Surrogate-model predictions

ML-predicted r²SCAN+rVV10 run on tetragonal NiF₂ (110)/cubic GaN (100) finished: work per unit area to separate the interface into two free surfaces = 2.5 J/m²
ML-predicted r²SCAN+rVV10 run on Fm-3m Co(100) on P4/mmm PdHg(101) finished: work per unit area to separate the interface into two free surfaces = 2.9 J/m²
ML-predicted r²SCAN+rVV10 run on orthorhombic NbB (010)/monazite-type LaVO₄ (010) (remark: this method failed a lab check: work of separation) finished: work per unit area to separate the interface into two free surfaces = 2.2 J/m²
ML-predicted r²SCAN+rVV10 run on orthorhombic LaAsTe (001)/tetragonal XeF₂ (101) finished: work per unit area to separate the interface into two free surfaces = 2.6 J/m²